# A fitted model's guesses for materials that may not exist

| Formula | Space group | Case | Functional | Surface energy [J/m²] |
|---|---|---|---|---|
| CsMgO4Sb | #74 | (0 1 0) face | ML-DFT (r2SCAN) | 0.49 |
| AgGeIO6 | P312 | (11-22) surface | ML-r2SCAN+rVV10 | 0.88 |
| Hf4SSe | #187 | (0001) face | ML-RPBE | 1.15 |
| Ge3Na8S11SeZr | #119 | (0 0 1) face | ML-DFT (r2SCAN) | 0.38 |